A fitted model's guesses for known or invented materials (not first-principles results)

We ran ML-r2SCAN+rVV10 on BaSnS₂ (#26) and found that its mean electron effective mass is 0.4 electron masses.

When Sr₈ScP₃C₃N₁₃ (#4) is calculated with ML-r2SCAN+rVV10, the mean electron effective mass is 2.6 electron masses.

We ran ML-r²SCAN on NaCaAs (P-62m) and found that its mean electron effective mass is 0.22 electron masses.

We ran ML-r2SCAN+rVV10, without spin-orbit coupling, over all directions on Sr5As2Te2 (Cmcm) and found that its mean electron effective mass is 0.4 electron masses.

We ran ML-r²SCAN on yttrium fluoroselenide (YSeF) (#129) and found that its mean electron effective mass is 0.4 electron masses.

We ran ML-r2SCAN+rVV10 on Se₁₉H₁₂O₂S₂ (#15) and found that its mean electron effective mass is 1.5 electron masses.

When Al8O7Cl8 (Pmm2) is calculated with ML-r2SCAN+rVV10, the mean electron effective mass is 0.9 electron masses.

We ran ML-r²SCAN on magnesium indium sulfide (MgIn₂S₄) (#91) and found that its mean electron effective mass is 0.19 electron masses.

We ran ML-r²SCAN on Rb2Zn(SeO4)2·6H2O (P21/c) and found that its mean electron effective mass is 0.6 electron masses.

When Sc₄Ti₃Tl₂O₁₅ (#146) is calculated with ML-r2SCAN+rVV10, without spin-orbit coupling, over all directions, the mean electron effective mass is 1.0 electron masses.

We ran ML-HSE06 with spin-orbit coupling where it matters on Ag2MgSiO4 (C2221) and found that its mean electron effective mass is 0.5 electron masses.

When C14H6Br2S4 (P21/c) is calculated with ML-r²SCAN, the mean electron effective mass is 4 electron masses.

We ran ML-r2SCAN+U on GaAlCrF6 (C2) and found that its mean electron effective mass is 12 electron masses.

When Sr₄Ca₅SnSe₁₀ (#147) is calculated with ML-r2SCAN+rVV10, the mean electron effective mass is 0.7 electron masses.

When PbMn₂SnO₈ (#65) is calculated with ML-r2SCAN+U+rVV10, the mean electron effective mass is 0.5 electron masses.

We ran ML-r2SCAN+rVV10 on Cu(BF4)2 (R-3) and found that its mean electron effective mass is 24 electron masses.

We ran ML-r2SCAN+rVV10 on B₁₀H₉I₃Pt₂ (#2) and found that its mean electron effective mass is 1.5 electron masses.

We ran ML-r²SCAN on Ba₅Ra₁₀Ti₆N₁₈ (#2) and found that its mean electron effective mass is 0.9 electron masses.

When K₂WS₄ (#62) is calculated with ML-r2SCAN+rVV10, the mean electron effective mass is 1.3 electron masses.

We ran ML-r²SCAN on Cs₂AgBiF₆ (#225) and found that its mean electron effective mass is 0.9 electron masses.

We ran ML-r²SCAN on Mg₂TaN₃ (#36) and found that its mean electron effective mass is 1.0 electron masses.

We ran ML-r2SCAN+rVV10 on PtSe₂Br₂ (#12) and found that its mean electron effective mass is 0.6 electron masses.

When C₁₅H₁₀ClFO (#2) is calculated with ML-r2SCAN+rVV10, the mean electron effective mass is 6 electron masses.

When Zn₄OSe₃ (#215) is calculated with ML-r²SCAN, the mean electron effective mass is 0.13 electron masses.